Estimates for ideal, clean interfaces

Calculations on P6<sub>3</sub>/mmc Mg(0001)/P-3m1 Sc<sub>2</sub>C(10-10) with ML-predicted r2SCAN+rVV10 yield a work of interfacial separation of 1.53 J/m².
Calculations on Fm-3m YSe(100)/Pm-3m Fe<sub>4</sub>N(110) with ML-predicted r2SCAN+rVV10 yield a work of interfacial separation of 1.8 J/m².